A fitted model's guesses for known or invented materials (not first-principles results)

We ran ML-r2SCAN+U on a monoclinic Ba5SrLa2Fe4O15(001) slab in Cc, monoclinic and found that its E_surf is 0.93 J/m^2. We ran ML-DFT-r2SCAN on Mo3Ru deposited on amorphous SiO2 (remark: a learned potential made the glass; this method failed a lab check) and found that its effective gate work function φ_m,eff is 4.10 eV. We ran ML-DFT-r2SCAN on monoclinic Ca2CuSO2 in P21/c, monoclinic and found that its electron effective mass is 2.59 mₑ. When orthorhombic Ta2Rh3Mn3 in Pmmm, orthorhombic is calculated with ML-DFT-r2SCAN, the enthalpy of formation is -0.39 eV atom⁻¹. We ran ML-r2SCAN+U on monoclinic MgCr2O(PO4)2 in C2/c, monoclinic and found that its hole effective mass m_p* is 7.4 mₑ. We ran ML-r2SCAN+U+rVV10 on an orthorhombic LiGdMnO3(010) slab in Cmcm, orthorhombic and found that its IP is 4.10 eV. We ran ML-DFT-r2SCAN on orthorhombic BaAgCuS2 in Cmme, orthorhombic and found that its hole effective mass m_p* is 0.61 mₑ. When BaSi/BeTe (001) is calculated with ML-r2SCAN with HSE06 band edges (remark: this method failed a lab check), the n-type SBH is 1.26 eV.